Cu2WO4 (P-1), Cl on O's site, in the growth that favours it most
functional: ML-r2SCAN with HSE06 band edges
remark: further charges may be stable
E_form (EF at midgap): 1.96 eV

ScZnPO (R-3m), interstitial Na
functional: an ML model of the study of a defect (r2SCAN, against HSE06's band edges)
remark: further charges may be stable
defect formation energy at mid-gap under the most favorable growth conditions: 2.48 eV

cubic GaY3P4 (P-43m), vacancy on the P sublattice, in the growth that favours it most
functional: ML-r2SCAN with HSE06 band edges
remark: further charges may be stable
E_form (EF at midgap): 0.90 eV

Bi4In2O9 (P-3c1), In on Bi's site, in the growth that favours it most
functional: ML-r2SCAN+rVV10 with HSE06 band edges
remark: further charges may be stable
E_form (EF at midgap): 0.32 eV

orthorhombic Mn2HfSe4 (Cmmm), vacancy on the Se sublattice, in the growth that favours it most
functional: ML-r2SCAN with HSE06 band edges
remark: further charges may be stable
E_form (EF at midgap): 1.74 eV

RbAg3Se2 (C2/m), N on Se's site, in the growth that favours it most
functional: ML-r2SCAN with HSE06 band edges
remark: further charges may be stable
E_form (EF at midgap): 4.47 eV

orthorhombic Sn3O2I2 (Pnma), H interstitial
functional: an ML model of the study of a defect (r2SCAN+rVV10, against HSE06's band edges)
remark: further charges may be stable
defect formation energy at mid-gap under the most favorable growth conditions: 1.30 eV

In7GaSb8 (F-43m), interstitial Ru
functional: an ML model of the study of a defect (r2SCAN+rVV10, against HSE06's band edges)
remark: further charges may be stable
defect formation energy at mid-gap under the most favorable growth conditions: 3.00 eV